Machine-learning estimates, not calculations

1. 2H-AlN, Sb_Al-Se_N associate: ML-estimated DFT-HSE06 binding energy (positive if they attract) (Sb_Al(-1) + Se_N(0) → Sb_Al–Se_N(-1)) 1.93 eV
2. cubic InP (F-43m, cubic), Ga_P-Li_i associate: surrogate DFT-HSE06 binding energy (positive if they attract) (Fermi level at the conduction band's bottom) 0.81 eV
3. cubic Y2O3 (Ia-3), Sc on Y's site next to interstitial Y: estimated DFT-HSE06 binding energy (positive if they attract) (Sc_Y(0) + Y_i(0) → Sc_Y–Y_i(0)) 0.9 eV
4. rhombohedral LaAlO3 (R-3c), Sb on La's site next to a vacancy of La: ML-predicted DFT-HSE06 binding energy (positive if they attract) (Sb_La(+2) + v_La(-1) → Sb_La–v_La(+1)) 0.76 eV